Estimated by a model fitted to DFT

* rutile (titanium(IV) oxide), Cl-S pair (Cl(i)–S(O)): estimated HSE (remark: shallow levels aren't counted) transition level ε(−/0) measured from the VBM 2.88 eV
* ferroelectric orthorhombic hafnium(IV) oxide, Sc-Fe pair (Sc(Hf)–Fe(Hf)): estimated HSE (remark: shallow levels aren't counted) transition level ε(0/+) measured from the VBM 0.73 eV
* alpha-quartz silicon(IV) oxide, Sn-K pair (Sn(Si)–K(Si)): surrogate HSE (remark: shallow levels aren't counted) transition level ε(0/+) measured from the VBM 1.58 eV
* zinc-blende GaP (F-43m), Zn on Ga's site next to interstitial N: surrogate HSE (remark: shallow levels aren't counted) transition level ε(2−/−) measured from the VBM 1.62 eV
* zinc-blende SiGe, Li-Co pair (Li(i)–Co(i)), ordered arrangement of the alloy atoms: ML-predicted HSE (remark: shallow levels aren't counted) transition level ε(0/+) measured from the VBM 1 eV
* indium gallium zinc oxide (P2/m), Ta-N pair (Ta(Zn)–N(O)), ordered arrangement of the alloy atoms: ML-predicted HSE (remark: shallow levels aren't counted) transition level ε(+/2+) measured from the VBM 2.9 eV
* 4H-carborundum, Be-Ti pair (Be(i)–Ti(Si)): ML-HSE (remark: shallow levels aren't counted) transition level ε(−/0) measured from the VBM 2.84 eV
* alpha-Al2O3 (R-3c), C on O's site next to S on O's site: surrogate HSE (remark: shallow levels aren't counted) transition level ε(4+/6+) measured from the VBM 0.89 eV
* wurtzite aluminium nitride (P63mc), Lu-La pair (Lu(Al)–La(Al)): ML-estimated HSE (remark: shallow levels aren't counted) transition level ε(−/0) measured from the VBM 5.55 eV
* cassiterite (tin(IV) oxide), Sb-S pair (Sb(Sn)–S(O)): ML-estimated HSE (remark: shallow levels aren't counted) transition level ε(5+/7+) measured from the VBM 0.45 eV
* sphalerite zinc monoselenide, Cl-Si pair (Cl(i)–Si(Zn)): estimated HSE (remark: shallow levels aren't counted) transition level ε(−/+) measured from the VBM 2.28 eV
* monoclinic gallium sesquioxide, Na-Zn pair (Na(i)–Zn(Ga)): ML-predicted HSE (remark: shallow levels aren't counted) transition level ε(0/+) measured from the VBM 0.54 eV
* zircon-type ZrSiO4, Co-vacancy pair (Co(i)–v(Zr)): estimated HSE (remark: shallow levels aren't counted) transition level ε(−/0) measured from the VBM 1.84 eV
* cubic gallium monoarsenide, Cl-vacancy pair (Cl(i)–v(Ga)): estimated HSE (remark: shallow levels aren't counted) transition level ε(2−/−) measured from the VBM 0.54 eV
* cubic yttrium sesquioxide, N-Si pair (N(i)–Si(Y)): estimated HSE (remark: shallow levels aren't counted) transition level ε(2+/3+) measured from the VBM 1.61 eV
* rutile germanium(IV) oxide, N-Cl pair (N(O)–Cl(O)): surrogate HSE (remark: shallow levels aren't counted) transition level ε(0/+) measured from the VBM 1.68 eV